# ML estimates for known or invented materials (not calculations)

- orthorhombic Y5Sn3N9 [Cmce, no. 64]: ML-r2SCAN hole effective mass 1.16 m_0
- orthorhombic KZn2PuO5 [Immm, no. 71]: ML-r2SCAN hole effective mass 3.6 m_0
- triclinic C10H12MgN10O12 [P-1, no. 2]: ML-r²SCAN+rVV10 hole effective mass 12.9 m_0
- Rb5TiSb3 [Pnma]: ML-r²SCAN+rVV10 hole effective mass 2.54 m_0
- trigonal AlGaSnS4 [P31c, no. 159]: ML-r2SCAN hole effective mass 0.99 m_0
- rhombohedral SnAs2S6 [R3, no. 146]: ML-r2SCAN hole effective mass 1.53 m_0
- Y2CuO4 [I4/mmm]: ML-r2SCAN hole effective mass 0.56 m_0
- Dy4O4(BO3)Cl [P21/c]: ML-r2SCAN hole effective mass 6.1 m_0
- rhombohedral MgGa2Se2S2 [R-3m, no. 166]: ML-r²SCAN+rVV10 hole effective mass 2.43 m_0
- monoclinic Ba2CaB6O12 [P21/m, no. 11]: ML-r²SCAN+rVV10 hole effective mass 4.1 m_0
- hexagonal RbNaY2O4 [P-6m2, no. 187]: ML-r2SCAN hole effective mass 3.7 m_0
- orthorhombic BiGaO3 [Cmc21, no. 36]: ML-r²SCAN, averaged at 300 K, over all directions ⟨m_h*⟩ 2.10 m_0
- rhombohedral In3S3(PS4) [R3m, no. 160]: ML-r2SCAN hole effective mass 1.60 m_0
- triclinic Hf7O11N2 [P1, no. 1]: ML-r²SCAN+rVV10 hole effective mass 4.5 m_0
- triclinic Y8Al7RhO24 [P1, no. 1]: ML-r2SCAN hole effective mass 9.2 m_0
- cubic NaCu3ZrTe4 [P-43m, no. 215]: ML-r²SCAN+rVV10 hole effective mass 0.76 m_0
- Zn2Si3O8 [C2/m]: ML-r2SCAN hole effective mass 2.20 m_0
- monoclinic Cs3Rb2NpO6 [C2/m, no. 12]: ML-r2SCAN hole effective mass 3.5 m_0
- Na6Hf2TlPF20 [P-1]: ML-r2SCAN hole effective mass 14.8 m_0
- monoclinic Li3Mg3Mn9O20 [Cm, no. 8]: ML-r²SCAN+U hole effective mass 6.3 m_0
- monoclinic Ba2GeF8 [C2/m, no. 12]: ML-r2SCAN hole effective mass 7.2 m_0
- monoclinic BaCu14O8 [Pm, no. 6]: ML-r²SCAN+U+rVV10 hole effective mass 3.15 m_0
- orthorhombic Sr2YInS5 [Cmc21, no. 36]: ML-r2SCAN hole effective mass 1.39 m_0
- monoclinic Fr3CsIr2F12 [P21/c, no. 14]: ML-r2SCAN hole effective mass 30.8 m_0
- monoclinic NaHfO(PO4) [C2/c, no. 15]: ML-r2SCAN hole effective mass 2.69 m_0
- Ba2PWNO6 [R-3c]: ML-r2SCAN hole effective mass 3.3 m_0
- orthorhombic Tl7Ga2I4Cl5 [P2221, no. 17]: ML-r²SCAN+rVV10 hole effective mass 0.80 m_0
- monoclinic Rb3Pa3Br8Cl4O3 [P21/c, no. 14]: ML-r²SCAN+rVV10 hole effective mass 6.7 m_0
- LiCoO2 [P63/mmc]: ML-r²SCAN, averaged at 300 K, over all directions ⟨m_h*⟩ 5.4 m_0
- orthorhombic BaGeSi3O9 [Ama2, no. 40]: ML-r2SCAN hole effective mass 3.21 m_0
- tetragonal Sr2PoO [P4/nmm, no. 129]: ML-r²SCAN+rVV10 hole effective mass 0.64 m_0
- KAsO2NH [R-3]: ML-r2SCAN hole effective mass 17.7 m_0